Predictions of a model fitted to DFT.

We ran ML-r²SCAN on Mg$_{2}$ZnCu$_{8}$Sb$_{6}$Au$_{4}$ (Pnma) and found that its λ at the reflectance dip is 573 nm.
We ran ML-r²SCAN on CePd₂Si₂ (No. 139) and found that its λ at the reflectance dip is 423 nm.
When MgIn$_{2}$Bi (R3m) is calculated with ML-r²SCAN+rVV10, the λ at the reflectance dip is 534 nm.
When CsAgSb4Te8 (P-6m2) is calculated with ML-r²SCAN+rVV10, the λ at the reflectance dip is 538 nm.
We ran ML-r²SCAN on V$_{2}$Cr$_{3}$MoRh$_{6}$ (R-3) and found that its λ at the reflectance dip is 486 nm.
When Mg2Sc8Mn7Rh3 (P-62m) is calculated with ML-r²SCAN, the λ at the reflectance dip is 436 nm.
We ran ML-r²SCAN+rVV10 on FeYSn (I4/mmm) and found that its λ at the reflectance dip is 475 nm.
We ran ML-r²SCAN on SrMnIn (C2/m) and found that its λ at the reflectance dip is 459 nm.
When Mg$_{4}$Mn$_{3}$In (Pmna) is calculated with ML-r²SCAN, the λ at the reflectance dip is 481 nm.
When TiNiLaB₂C (I4̄m2) is calculated with ML-r²SCAN, the λ at the reflectance dip is 546 nm.
We ran ML-r²SCAN+rVV10 on Al$_{2}$In$_{2}$Cu$_{3}$Sn$_{3}$N$_{10}$ (R-3m) and found that its λ at the reflectance dip is 605 nm.
When La$_{5}$Zn$_{9}$Pd$_{5}$Ru$_{2}$ (Fm-3m) is calculated with ML-r²SCAN, the λ at the reflectance dip is 498 nm.